Machine-learning estimates, not calculations

Q: What does surrogate HSE06 give for a substitutional scandium impurity at the beryllium site adjacent to a substitutional tantalum impurity at the beryllium site in wurtzite BeO in P6_3mc, No. 186?
A: The binding energy (positive if they attract) (between neutral defects) is 2.48 eV.

Task: estimate the ML-estimated HSE06 result for a substitutional zirconium impurity at the silicon site adjacent to the vanadium interstitial in alpha-quartz O2Si.
Answer: binding energy (positive if they attract) (Zr_Si(0) + vanadium_i(-1) → Zr_Si–vanadium_i(-1)) 1.11 eV

Task: estimate the surrogate HSE06 result for a substitutional carbon impurity at the oxygen site adjacent to a substitutional tungsten impurity at the zirconium site in monoclinic O2Zr in P2_1/c, No. 14 (remark: shallow levels aren't counted).
Answer: transition level above valence band (-1/-2) 4.67 eV

Q: What does surrogate HSE06 give for a substitutional barium impurity at the hafnium site adjacent to a substitutional beryllium impurity at the hafnium site in m-HfO2?
A: The binding energy (positive if they attract) (Fermi level at the conduction band's bottom) is 0.29 eV.

Task: estimate the ML-estimated HSE06 result for a substitutional gallium impurity at the germanium site adjacent to a substitutional tungsten impurity at the germanium site in rutile GeO2 (remark: shallow levels aren't counted).
Answer: transition level above valence band (+1/0) 3.05 eV

Q: What does ML-HSE06 give for In on Ga's site next to interstitial Cl in zinc-blende GaAs in F-43m (remark: shallow levels aren't counted)?
A: The transition level below conduction band (+1/-1) is 0.66 eV.

Q: What does ML-predicted HSE06 give for Al on Ga's site next to Ta on Ga's site in beta-Ga2O3 in C2/m?
A: The binding energy (positive if they attract) (Fermi level at the host's own trapped hole's level) is 0.03 eV.

Q: What does ML-HSE06 give for the potassium interstitial adjacent to a zinc interstitial in wurtzite OZn in P6_3mc, No. 186?
A: The binding energy (positive if they attract) (Fermi level at the conduction band's bottom) is -0.39 eV.